Task: estimate the ML-r2SCAN+rVV10 result for monolayer α-In2Se3 (tetrahedral In down) on Cu(100).
Answer: unrelaxed work of separation 0.9 J/m²

Task: estimate the ML model of the study of a defect (r2SCAN+rVV10, against HSE06's band edges) result for a Fe dopant on a Pb site (Fe_Pb) in NaPb2LaSnSe5 (R3m, no. 160) (remark: further charges may be stable).
Answer: defect's formation energy in mid-gap, under the growth that favours it 0.8 eV

Q: What does ML-r2SCAN+rVV10 give for amorphous silicon calcium aluminum oxide (Si0.47Ca0.41Al0.12O1.53) (remark: a learned potential made the glass)?
A: The formation energy is -3.2 eV/atom.

Task: estimate the ML-r2SCAN+rVV10 with HSE06 band edges result for cubic CaF2(110) on top of tetragonal InGaP2(100) [zincblende (110)].
Answer: valence offset (film less substrate) -5.4 eV

Q: What does ML-r2SCAN+rVV10 with HSE06 band edges give for TiO2(112) [I4_1/amd] on top of As2TeSe6(010) [Cmce]?
A: The valence offset (film less substrate) is -2.8 eV.

Q: What does ML-r2SCAN give for a neutral O vacancy in BeZrO3 (Pm-3m) (O-rich)?
A: The defect formation energy is 5.0 eV.

Q: What does ML-r2SCAN+rVV10 give for the (010) surface of Si3PF (Cmc21)?
A: The ionization potential is 5.5 eV.

Task: estimate the ML-r2SCAN result for BaLa2O4 (Cmcm) (remark: without LO-TO splitting).
Answer: top optical phonon 511 cm⁻¹

Task: estimate the ML-r2SCAN+rVV10 on a learned potential's paths result for Pr vacancy migration in PrY3S6 (P2_1/m, no. 11) (ion charge: 3, path: the easiest).
Answer: migration barrier 1.6 eV

Q: What does ML-r2SCAN+rVV10 give for ordered Cs1.5K0.5HgCl4 (P-3m1, no. 164)?
A: The estimated band gap is 3.6 eV.

Task: estimate the ML-r2SCAN result for the Ag3TaTe3Se(010) surface (Cmc2_1, no. 36) (from the bulk band edges).
Answer: ionization potential 4.8 eV

Task: estimate the ML-r2SCAN+rVV10 result for Li3S4 (P-43m, no. 215).
Answer: energy of formation -0.9 eV per atom

Task: estimate the ML-r2SCAN with HSE06 band edges result for Ti2AlN in contact with Ga2AsP(001) (remark: this method failed a lab check).
Answer: electron barrier 0.8 eV

Q: What does ML-r2SCAN+rVV10 with HSE06 band edges give for monolayer SnS on Mg(10-10) (remark: this method failed a lab check)?
A: The electron barrier is 0.5 eV.

Task: estimate the ML-r2SCAN result for Fe2ThO4 (I41/amd).
Answer: hole mass 8 m_e

Q: What does ML-HSE06 give for Cu2CdSiS4 (Pmn21)?
A: The estimated band gap is 2.3 eV.